Estimates, from a fitted model

# ML-estimated energy gap [eV]; ML-estimated maximum zone-centre phonon frequency [cm⁻¹]; ML-estimated tensile modulus [GPa]; ML-estimated average volume per atom [Å^3]
rubidium tantalum niobium selenide (Rb3Ta2NbSe11): 1.21 303 26.8 29.2
BiTe0.8O0.2Br: 0.70 311 28.6 31.3
Cu2.91S0.09LiSn2O6: 2.17 792 106 12.65
Mg0.02Fe1.98O3: 2.18 642 218 10.12
Ge5.4Al0.6Se5Cl2: 1.74 383 27.1 26.5
cerium thallium sulfide (Ce8Tl2S15): 1.85 320 76 24.9
Ga2MgTe4: 1.80 265 41.3 31.2
BiSBr0.35Cl0.65: 1.85 312 36.2 25.7
O0.01C0.99: 4.91 1375 981 5.98
magnesium titanium copper oxide (MgTi4Cu3O12): 1.76 746 250 9.86
yttrium niobium selenide (YNbSe4): 1.02 285 60 24.5
Cs2WO1.84Cl4.16: 3.05 926 14.3 28.0
indium zirconium mercury selenide (In2ZrHgSe6): 1.37 259 42.4 26.8
As0.054Sb0.216Bi1.68Se3.05: 0.70 201 42.7 28.0
lanthanum copper silver telluride (LaCu0.1Ag0.3Te2): 0.76 176 64 30.8
yttrium thulium vanadium oxide (Y0.6Tm0.4VO4): 3.63 902 139 13.18
Ru-Al compound Ru0.3Al0.7: 0.34 450 237 14.07
Rb2TeCl5.85Br0.15: 2.47 298 19.1 30.0
indium gallium nitride (In0.75Ga0.25N): 1.29 652 169 14.32
C0.4Si0.6O2: 8.30 1534 66 13.08
NaLa2SbO6: 4.16 693 134 13.82
cesium potassium nitride (Cs0.8K0.2N3): 5.21 2045 21.7 20.5
Bi2Te0.97S2.03: 0.33 235 50 28.2
Zr-Pt-Sn compound ZrPtSn: 1.12 197 182 21.1
Pb0.99In0.015Mg0.005Ga0.02Te: 0.36 42.1 57 33.2
SrB4S7: 3.86 780 91 16.73
As0.96P0.04Cl3: 4.24 442 12.1 28.8
Ga2Se0.5Te2.5: 1.19 257 46.5 30.1
CaMn(GeS3)2 [C2/c]: 2.47 441 54 22.0
BaSrSiS4 [P21/m]: 4.07 553 47.2 25.4
magnesium tin arsenide (MgSnAs2): 1.11 300 60 27.1
Rb9Sb13S24: 1.99 333 23.8 29.3